Rough figures, taken from calculations and perturbed at random

F on O's site next to Mg on Al's site in α-Al2O3 (R-3c) was studied in approximate DFT-HSE06, where its complex binding energy for neutral defects (positive means attraction) equals 8.06 eV.